Values estimated by a neural network for real and hypothetical materials:

ML-r²SCAN+rVV10 run on strontium tin sulfide SrSn₃S₄ (Pm) finished: Poisson's ratio = 0.26
ML-r²SCAN+rVV10 shifted to the HSE06 gap run on potassium tin chloride K₂SnCl₆ (P2₁/c) finished: birefringence at 589 nm = 0.006
ML-r²SCAN+rVV10 run on C6H7CdI2NO (P-1) finished: predicted direct-gap volume deformation potential aV = 0.7 eV
ML-r²SCAN with spin–orbit coupling run on C₁₈H₁₇FO₂S (P1̄) finished: r2SCAN-calculated gap including spin-orbit effects = 3.3 eV